None of the values below was calculated or measured; each is a machine-learned estimate of what the named method would yield. Some random noise has been added.

Modelling the Mg(0001)/β-YF3-type YF3(010) boundary decorated with C at an areal density of 6.3 nm^-2 (remark: not checked against measurements) with ML-r2SCAN, one finds that the relaxed interfacial work of separation is 0.4 J/m².
Checked the ML-r2SCAN+rVV10 relaxed interfacial work of separation for the Cu(111)-on-Hf-ended HfB2(0001) (aluminium diboride structure) interface carrying Ti at a dose of 1.0e15 cm^-2 (remark: this method has passed no lab check, and failed one on pairs that react) and got 3.68 J/m².
With the ML-r2SCAN functional, the work of separation (relaxed, with the impurity staying on whichever surface gives the lower energy) for the Ta(110)/TiN(001) (rock salt structure) boundary decorated with 9.0e14 F atoms per square centimetre (remark: not checked against measurements) works out to 0.5 J/m2.
The ML-r2SCAN+rVV10 result for the relaxed adhesion energy (work per area to split the interface, minimized over which surface keeps the impurity) of Si-ended V3Si(111) (A15 structure) coated with Ag(111), with a sheet density of 1.1e15 S atoms per cm² at the boundary (remark: this method has passed no lab check, and failed one on pairs that react) is about 0.64 J/m2.
For the CuAu(101)/ζ-Fe2N-type V2C(110) stack with N at 2/3 monolayer coverage between the layers (remark: this method has passed no lab check, and failed one on pairs that react), the relaxed interfacial work of separation at the ML-r2SCAN+rVV10 level of theory is about 1.4 J/m².
Note that the ML-r2SCAN+rVV10 relaxed adhesion energy (work per area to split the interface, minimized over which surface keeps the impurity) for the Bi(0001)-on-GaN(10-10) (wurtzite structure) interface carrying S impurities at 1.2e15 cm⁻² (remark: this method failed its lab check) is 0.5 J/m².
Based on ML-r2SCAN+rVV10, the work of adhesion (energy per area to part the interface into relaxed surfaces, leaving the impurity where the energy is lower) for the interface between Zn(0001) and CrB-type TaB(111) containing 2.5e14 atoms/cm² of S (remark: this method has passed no lab check, and failed one on pairs that react) is estimated at 1.7 J/m2.
ML-r2SCAN+rVV10 puts the work of adhesion (energy per area to part the interface into relaxed surfaces, leaving the impurity where the energy is lower) for the Pd(001)/ZnO(10-10) (wurtzite structure) stack with 9.5 atoms of S per square nanometre between the layers (remark: this method failed a lab check: a work of adhesion's change between two substrates) at 0.87 J/m².
For Au(001) bonded to Al-ended 211 MAX-type Nb2AlC(0001) with 1.08 ML of H in between (remark: this method has passed no lab check, and failed one on pairs that react), the ML-r2SCAN+rVV10 work of adhesion (energy per area to part the interface into relaxed surfaces, leaving the impurity where the energy is lower) is 1.6 J/m².
We report the ML-r2SCAN+rVV10 relaxed work of separation (cost per unit area of detaching the film, with the impurity on the more favourable face) for RuAl(110) in contact with rhombohedral oxyfluoride-type YOF(0001) across an interface containing Mg at 1/2 monolayer coverage (remark: this method failed a lab check: a work of adhesion's change between two substrates) as 0.83 J/m2.
Modelling the Ru(0001)/C-ended W2C(110) (ζ-Fe2N structure) interface after the addition of O at a coverage of 0.84 ML (remark: this method has passed no lab check, and failed one on pairs that react) with ML-r2SCAN+rVV10, one finds that the relaxed adhesion energy (work per area to split the interface, minimized over which surface keeps the impurity) is 2.0 J/m².
We consider the Na(110)/SnO(001) (litharge structure) stack with Mn at 1.33 monolayer coverage between the layers (remark: not checked against measurements), for which the ML-r2SCAN relaxed film-substrate work of separation is 0.6 J/m².
The relaxed separation energy per unit area obtained with ML-r2SCAN for an overlayer of NiAl(110) on FeB-type TiB(101) with 0.58 ML of F at the buried interface (remark: not checked against measurements) is 0.63 J/m².
Evaluating the relaxed separation energy per unit area for the Au(001)/rutile-type SnO2(100) interface with 1/4 ML of Al (remark: this method failed a lab check: a work of adhesion's change between two substrates) with ML-r2SCAN+rVV10 gives 0.56 J/m².
Method: ML-r2SCAN+rVV10; property: relaxed separation work; structure: Ca(111) on bixbyite-type Sc2O3(110) with an amount of C equivalent to 0.27 ML between them (remark: this method failed a lab check: a work of adhesion's change between two substrates); value: 1.01 J/m2.
For zircon-type ZrSiO4(100) coated with Ir(001), with 1.7 atoms of F per square nanometre at the boundary (remark: not checked against measurements), ML-r2SCAN gives the work of separation as about 0.8 J/m².
